Rough figures, taken from calculations and perturbed at random

[approximate DFT-HSE06] wurtzite BeO in P63mc, Li on Be's site next to a vacancy of O: binding energy (positive if they attract) (Li_Be(-1) + v_O(+2) → Li_Be–v_O(+1)) = 1.47 eV
[approximate DFT-r2SCAN] ZnSe in F4̄3m, no. 216, S diffusing interstitially, zinc-blende, charge state 0: migration barrier (in all three dimensions) = 0.2 eV
[approximate DFT-HSE06] wurtzite GaN in P63mc, Ca on Ga's site next to P on N's site (remark: Ca_Ga–P_N can rearrange into a lower defect): binding energy (positive if they attract) (Ca_Ga(0) + P_N(0) → Ca_Ga–P_N(0)) = 0.14 eV
[approximate DFT-HSE06] ordered Hf₀.₅Zr₀.₅O₂ in Pc, no. 7, Y(Zr)-Ti(Hf) pair, alloy with ordered site occupancy: transition level above valence band (0/-1) = 0.92 eV
[approximate DFT-HSE06] alpha-Al₂O₃, La(Al)-C(Al) pair (remark: the host may rearrange around C_Al(-2)): binding energy (positive if they attract) (C_Al(-2) + La_Al(0) → C_Al–La_Al(-2)) = 1.41 eV
[approximate DFT-r2SCAN] GeO₂ in P4₂/mnm, no. 136, B diffusing interstitially, rutile, charge state +3: migration barrier (along [0 0 1]) = 0.92 eV
[approximate DFT-HSE06] α-quartz SiO2 in P3221, Hf on Si's site next to N on O's site (remark: the host may rearrange around Hf_Si–N_O(+4); Hf_Si–N_O(+4) may not be converged; Hf_Si–N_O(+3) may not be converged): transition level above valence band (+4/+3) = 0.39 eV
[approximate DFT-HSE06] bixbyite In₂O₃ in Ia3̄, no. 206, Sn(In)-Ga(In) pair: binding energy (positive if they attract) (Fermi level at mid-gap) = -0.14 eV
[approximate DFT-HSE06] 4H-SiC in P6₃mc, no. 186, Mg(Si)-Mg(Si) pair (remark: Mg_Si–Mg_Si can rearrange into a lower defect): transition level below conduction band (+1/0) = 2.89 eV
[approximate DFT-HSE06] diamond cubic Si, Zn(Si)-B(Si) pair: binding energy (positive if they attract) (between neutral defects) = 0.49 eV
[approximate DFT-HSE06] zinc blende Si₀.₅Ge₀.₅, Sn(Ge)-P(Si) pair, alloy with ordered site occupancy (remark: P_Si–Sn_Ge(+1) can rearrange into a lower defect; P_Si(+1) can rearrange into a lower defect; Sn_Ge(0) can rearrange into a lower defect): binding energy (positive if they attract) (between neutral defects) = -0.02 eV
[approximate DFT-r2SCAN] W in Im3̄m, no. 229, H diffusing interstitially, bcc: migration barrier (in all three dimensions) = 0.41 eV